Machine-learning estimates for materials that may not exist:

ML-r²SCAN+rVV10 predicts that the Ni(111)–single-layer GeS interface has an unrelaxed work of adhesion of 2.1 J m-2.